Machine-learning estimates for materials that may not exist (not calculations):

## monoclinic In3AsP2 [Cc, #9], Se on the P site
ML-HSE results
remark: further charges may be stable
transition level above valence band (+1/0): 1.08 eV

## Sc2CuAg2SbS9 [C2]
ML-r2SCAN+rVV10 results
bulk modulus: 54 GPa

## Sc6Fe2Bi [Immm], (110) surface
ML-RPBE results
surface energy: 0.94 J/m²

## trigonal CaAg3Pt3Rh2Pb5 [P-3m1, #164]
ML-HSE results
estimated band gap: 0.00 eV

## CuGe3Au5Se10 [C2/c]
ML-HSE results
estimated band gap: 1.47 eV

## orthorhombic La4N2O3 [Pnnm, #58], (0 1 0) surface, from the bulk band edges
ML-HSE results
ionization potential: 3.32 eV

## tetragonal TbAs2P2Pd [P4/mmm, #123]
ML-r²SCAN results
bulk modulus: 101 GPa

## tetragonal yttrium aluminum silicide (Y2AlSi2) [P4/mmm, #123], (1 0 0) surface
ML-r²SCAN results
work function: 3.96 eV

## Ti4Be2InPb [P-4m2], (101) surface
ML-r²SCAN results
surface energy: 1.55 J/m²

## Pt (111) on top of KCl (001)
ML-r2SCAN+rVV10 with HSE06 band edges results
electron barrier: 3.73 eV

## Sr2RhH6 [I4/mmm], (110) surface
ML-r²SCAN results
surface energy: 0.55 J/m²

## trigonal Sc3As2S [P-3m1, #164]
ML-r²SCAN results
resistivity at 300 K: 17.7 μΩ cm